Estimates for ideal, clean interfaces

With surrogate r2SCAN+rVV10, we obtain for A15 Nb<sub>3</sub>Au(110) deposited on hexagonal MoC(10-10) a W<sub>sep</sub> of 5.74 J m⁻².
With surrogate r2SCAN+rVV10, we obtain for hexagonal Tc(10-11) deposited on rhombohedral KLaO<sub>2</sub>(0001) (remark: this method failed a lab check: work of separation) a W<sub>sep</sub> of 0.5 J m⁻².